SrPtBi$_2$ in Cmmm, orthorhombic was studied in ML-r2SCAN+rVV10, where its reflectivity at 450 nm equals 45.0 %.

CaScMnTaO$_6$ in Pc, monoclinic was studied in ML-r2SCAN+U and HSE06, where its max. piezo charge constant d (shear mode) equals 6.5 pC/N.